Approximate values from a learned model.

When an Al0.0625Ga0.9375As0.375P0.625/In0.8125Ga0.1875As0.8125Sb0.1875 heterostructure, strained to GaAs (110) is calculated with ML-HSE06 with spin–orbit coupling (remark: this method failed a lab check), the electron barrier from the first layer into the second is -0.69 eV.

We ran ML-HSE06 with spin–orbit coupling on AlP/In0.1875Al0.125Ga0.6875As0.0625P0.9375 on AlAs0.4375P0.5625(001) (remark: this method failed a lab check) and found that its electron barrier from the first layer into the second is 0.56 eV.

We ran ML-HSE06 with spin–orbit coupling on In0.25Ga0.75Sb/Al0.125Ga0.875Sb on In0.125Al0.875Sb(001) (remark: this method failed a lab check) and found that its electron barrier from the first layer into the second is 0.16 eV.

We ran ML-HSE06 with spin–orbit coupling on an Al0.4375Ga0.5625As0.75P0.25/GaAsP (P content 25%) heterostructure, strained to GaAs (001) (remark: this method failed a lab check) and found that its electron barrier from the first layer into the second is -0.13 eV.

We ran ML-HSE06 with spin–orbit coupling on a GaSb/InGaP (In content 93.75%) heterostructure, strained to GaSb (110) (remark: this method failed a lab check) and found that its electron barrier from the first layer into the second is -0.69 eV.

We ran ML-HSE06 with spin–orbit coupling on an InAsP (P content 87.5%)/InAlAs (In content 56.25%) heterostructure, strained to InP (001) (remark: this method failed a lab check) and found that its electron barrier from the first layer into the second is 0.20 eV.

When a GeSn (Sn content 12.5%)/SiGe (Ge content 18.75%) heterostructure, strained to ZnSe0.8125Te0.1875 (110) is calculated with ML-HSE06 with spin–orbit coupling (remark: this method failed a lab check), the electron barrier from the first layer into the second is -0.18 eV.

We ran ML-HSE06 with spin–orbit coupling on In0.5Ga0.5As0.9375Sb0.0625/In0.625Al0.25Ga0.125As0.5625Sb0.4375 on GaSb(001) (remark: this method failed a lab check) and found that its electron barrier from the first layer into the second is 0.48 eV.

When a Hg0.125Cd0.875S0.625Se0.375/HgCdSe (Hg content 50%) heterostructure, strained to CdTe (001) is calculated with ML-HSE06 with spin–orbit coupling (remark: this method failed a lab check), the electron barrier from the first layer into the second is -0.49 eV.

When an AlGaAs (Al content 93.75%)/Ge heterostructure, strained to GaAs (001) is calculated with ML-HSE06 with spin–orbit coupling (remark: this method failed a lab check), the electron barrier from the first layer into the second is -0.03 eV.

We ran ML-HSE06 with spin–orbit coupling on In0.25Al0.5625Ga0.1875As/GaAs0.4375Sb0.5625 on In0.3125Ga0.6875As(001) (remark: this method failed a lab check) and found that its electron barrier from the first layer into the second is -0.09 eV.

When an InGaP (In content 25%)/InGaAs (In content 25%) heterostructure, strained to InP (001) is calculated with ML-HSE06 with spin–orbit coupling (remark: this method failed a lab check), the electron barrier from the first layer into the second is -0.46 eV.

We ran ML-HSE06 with spin–orbit coupling on a GaAs/AlPSb (Sb content 31.25%) heterostructure, strained to InP (001) (remark: this method failed a lab check) and found that its electron barrier from the first layer into the second is 0.20 eV.

When an AlP/GaAsP (P content 62.5%) heterostructure, strained to GaAs (001) is calculated with ML-HSE06 with spin–orbit coupling (remark: this method failed a lab check), the electron barrier from the first layer into the second is 0.54 eV.

When an In0.25Al0.125Ga0.625As/AlGaAs (Al content 50%) heterostructure, strained to In0.25Ga0.75As (110) is calculated with ML-HSE06 with spin–orbit coupling (remark: this method failed a lab check), the electron barrier from the first layer into the second is 0.45 eV.

We ran ML-HSE06 with spin–orbit coupling on a SiGe (Ge content 78.125%)/SiGe (Ge content 84.375%) heterostructure, strained to Ge (001) (remark: this method failed a lab check) and found that its electron barrier from the first layer into the second is 0.05 eV.

When an In0.25Ga0.75As0.3125Sb0.6875/In0.3125Al0.6875As0.9375Sb0.0625 heterostructure, strained to InP (001) is calculated with ML-HSE06 with spin–orbit coupling (remark: this method failed a lab check), the electron barrier from the first layer into the second is 0.25 eV.

We ran ML-HSE06 with spin–orbit coupling on an InAlAs (In content 43.75%)/InAs heterostructure, strained to AlAs0.0625Sb0.9375 (001) (remark: this method failed a lab check) and found that its electron barrier from the first layer into the second is -0.68 eV.

We ran ML-HSE06 with spin–orbit coupling on an InAsP (P content 50%)/Si0.40625Ge0.5Sn0.09375 heterostructure, strained to GaAs (110) (remark: this method failed a lab check) and found that its electron barrier from the first layer into the second is 0.21 eV.

We ran ML-HSE06 with spin–orbit coupling on an InAs/In0.0625Al0.375Ga0.5625As0.1875P0.8125 heterostructure, strained to GaAs (001) (remark: this method failed a lab check) and found that its electron barrier from the first layer into the second is 0.71 eV.

We ran ML-HSE06 with spin–orbit coupling on In0.625Al0.375P/AlAs on InP(001) (remark: this method failed a lab check) and found that its electron barrier from the first layer into the second is -0.16 eV.

We ran ML-HSE06 with spin–orbit coupling on an Al0.5Ga0.5As0.9375P0.0625/HgMgS (Hg content 12.5%) heterostructure, strained to Al0.625Ga0.375As (001) (remark: this method failed a lab check) and found that its electron barrier from the first layer into the second is -0.46 eV.

When a GaAs/ZnSSe (Se content 18.75%) heterostructure, strained to GaP (001) is calculated with ML-HSE06 with spin–orbit coupling (remark: this method failed a lab check), the electron barrier from the first layer into the second is 0.05 eV.

When an InGaSb (In content 6.25%)/In0.25Al0.75P0.5Sb0.5 heterostructure, strained to GaSb (001) is calculated with ML-HSE06 with spin–orbit coupling (remark: this method failed a lab check), the electron barrier from the first layer into the second is 0.12 eV.

We ran ML-HSE06 with spin–orbit coupling on a ZnTe/In0.0625Al0.9375P0.4375Sb0.5625 heterostructure, strained to GaSb (001) (remark: this method failed a lab check) and found that its electron barrier from the first layer into the second is -0.58 eV.

When an InGaAs (In content 31.25%)/Al0.125Ga0.875As0.5625Sb0.4375 heterostructure, strained to GaP (001) is calculated with ML-HSE06 with spin–orbit coupling (remark: this method failed a lab check), the electron barrier from the first layer into the second is 0.21 eV.

When an Al0.25Ga0.75As0.6875Sb0.3125/AlGaAs (Al content 37.5%) heterostructure, strained to AlAs (001) is calculated with ML-HSE06 with spin–orbit coupling (remark: this method failed a lab check), the electron barrier from the first layer into the second is 0.02 eV.

We ran ML-HSE06 with spin–orbit coupling on an In0.0625Al0.5625Ga0.375N/MgZnO (Mg content 25%) heterostructure, strained to GaN (0001) (remark: this method failed a lab check) and found that its electron barrier from the first layer into the second is -0.50 eV.

When In0.5Al0.5As0.5625P0.4375/Zn0.5625Mg0.4375Te on ZnTe(001) is calculated with ML-HSE06 with spin–orbit coupling (remark: this method failed a lab check), the electron barrier from the first layer into the second is 0.84 eV.

We ran ML-HSE06 with spin–orbit coupling on an In0.8125Al0.1875As0.5Sb0.5/In0.9375Ga0.0625As0.625P0.375 heterostructure, strained to InP (001) (remark: this method failed a lab check) and found that its electron barrier from the first layer into the second is -0.39 eV.

We ran ML-HSE06 with spin–orbit coupling on an In0.3125Al0.25Ga0.4375As0.25P0.75/InGaAs (In content 50%) heterostructure, strained to GaAs (110) (remark: this method failed a lab check) and found that its electron barrier from the first layer into the second is -0.60 eV.

We ran ML-HSE06 with spin–orbit coupling on In0.125Al0.3125Ga0.5625As/In0.0625Ga0.9375As on Si(001) (remark: this method failed a lab check) and found that its electron barrier from the first layer into the second is -0.08 eV.